Predictions of a model fitted to DFT for materials that may not exist (not calculations).

Calculations on Al and Pt on each other's sites in ScPt3Al2 [P6/mmm] (charge: 0) with ML-r2SCAN meta-GGA yield an energy cost of swapping two nearby atoms of 1.86 eV.

With ML-r2SCAN meta-GGA, we obtain for Pu₄Hf₂Ti₃Sn₃O₂₄ [R3̄m] a static εr of 28.8.

With ML-r²SCAN+U+rVV10, we obtain for the (111) surface of Rb2NaWF6 [Fm-3m] (from the bulk band edges) an ionisation energy of 3.11 eV.

Calculations on the β-(AlₓGa₁₋ₓ)₂O₃ (x = 0.25)–β-Al₀.₅In₀.₂₅Ga₁.₂₅O₃ heterointerface (substrate: β-Al₀.₅Ga₁.₅O₃(010)) with an ML model of a dielectric-dependent hybrid with spin–orbit coupling (remark: this method failed a lab check) yield a ΔEv (β-Al₀.₅Ga₁.₅O₃ relative to β-Al₀.₅In₀.₂₅Ga₁.₂₅O₃) of -0.05 eV.

With ML-DD-RSH-CAM, we obtain for Ti on Nb's site in Ag3NbTe4 [P-43m] (remark: further charges may be stable) a (0/-) acceptor level above the valence band of 0.15 eV.

With ML-r2SCAN meta-GGA, we obtain for a neutral vanadium vacancy (Vac_V) in V₅Se₄ [C2/m] (V-rich) a defect formation enthalpy ΔHf of 0.46 eV.

Calculations on a neutral Ga vacancy in La3GaZrN7 [P63] (Ga-rich) with ML-r2SCAN meta-GGA yield a defect formation enthalpy ΔHf of 3.09 eV.

With ML-r2SCAN meta-GGA, we obtain for the (110) surface of Ti4Si5 [I4/mmm] a specific surface energy of 1.67 J m⁻².

Calculations on crystalline W₃Os in contact with ZrO₂ with ML-r2SCAN meta-GGA (remark: a learned potential made the glass; this method failed a lab check) yield an effective work function of 4.17 eV.

With ML-HSE06 hybrid DFT, we obtain for Y₃BeVS₇(101̄0) surface [P6₃] (from the bulk band edges) an ionisation energy of 5.04 eV.

Calculations on KNa₂V₃O₉ [P1̄] with ML-r2SCAN meta-GGA yield an average electron effective mass of 17.3 m0.

Calculations on the TiAl/3C-SiC (110) interface with ML-r2SCAN meta-GGA yield an interface energy of 1.66 J m⁻².

Calculations on GaAl₂P₃(0 1 0) surface [Imm2] (from the bulk band edges) with ML-HSE06 hybrid DFT yield an ionisation energy of 6.10 eV.

With ML-r²SCAN+rVV10, we obtain for Bi₂GeS₅ [Cmc2₁] a rigidity modulus of 18.8 GPa.

With ML-r²SCAN+rVV10 with HSE06 band edges, we obtain for Ir(111) on AlPO4(10−12) (berlinite structure) a Schottky barrier height for electrons of 3.35 eV.

With ML-r²SCAN+rVV10, we obtain for C₈H₁₆Cl₂O₄Pu [P1̄] a predicted E_gap of 1.61 eV.

With ML-r2SCAN meta-GGA, we obtain for Ag₆SnSb [Pmm2] a Drude plasma energy ħΩ_p of 5.27 eV.

Calculations on TiRuO3 [R-3] with ML-r²SCAN, averaged at 300 K, over all directions yield an avg. mh* of 3.03 m0.

Calculations on MgTi₉O₁₅ [P1̄] with ML-r2SCAN meta-GGA yield a rigidity modulus of 77 GPa.

With ML-r2SCAN meta-GGA, we obtain for IrPt₈(1 0 3) surface [I4/mmm] an E_vac − EF of 5.45 eV.

With ML-r2SCAN meta-GGA, we obtain for Mg/Sn site exchange in MgRhSn₄ [I4/mcm] (charge: 0) an energy cost of swapping two nearby atoms of 0.72 eV.

With ML-r2SCAN meta-GGA, we obtain for Cs₂ZnF₄ [C2/m] a predicted E_gap of 5.64 eV.

Calculations on Ta₅OS [I4mm] with ML-DFT (PBEsol) yield an electron-phonon resistivity at 300 K of 29.0 μΩ·cm.

Calculations on ZrSiSe/1L-HfS₂ with ML-r²SCAN+rVV10 with HSE06 band edges (remark: this method failed a lab check) yield a Schottky barrier height for electrons of 0.29 eV.

Calculations on AcInO₃(1 0 0) surface [Pnma] with ML-r2SCAN meta-GGA yield a specific surface energy of 1.19 J m⁻².

Calculations on K₂ZrMo₂S₇O(1 1 1) surface [Cmcm] with ML-r²SCAN+rVV10 yield an ionisation energy of 4.87 eV.

Calculations on MgV₂F₁₂ [P1̄] with ML-r²SCAN+rVV10 yield a rigidity modulus of 16.1 GPa.

Calculations on a Ca vacancy (VCa) in CaSnO₃ (calcium stannate) [R3c] with ML-HSE06 hybrid DFT (remark: further charges may be stable) yield a (0/-) acceptor level above the valence band of 1.28 eV.

With ML-r2SCAN meta-GGA, we obtain for Li₃Ag₂Ga₄(101̄4) surface [P3̄m1] a specific surface energy of 0.70 J m⁻².

With ML-r²SCAN+rVV10, we obtain for C11H10F2S2 [P63mc] an effective hole mass of 7.9 m0.

Calculations on ordered YEr₃Mg₃Si₁.₅Ge₀.₅ [Immm] with ML-r2SCAN meta-GGA yield a Drude plasma energy ħΩ_p of 2.14 eV.

With ML-r²SCAN+rVV10 with HSE06 band edges, we obtain for a Ca (100) contact to BeTe (100), lattice match 2 (remark: this method failed a lab check) a Schottky barrier height for electrons of 0.88 eV.